# ML estimates for real and hypothetical materials

GaHfLiPt (F-43m); ML-r²SCAN; energy of formation: -0.89 eV/atom
Ho4Te7 (P21/m); ML-r2SCAN+rVV10; energy of formation: -1.51 eV/atom
Ag2Br3Cl3Hf (P-31m); ML-r2SCAN+U+rVV10; energy of formation: -1.26 eV/atom
Al3Cr12ScV3W2 (P4/mmm); ML-r²SCAN; energy of formation: 0.00 eV/atom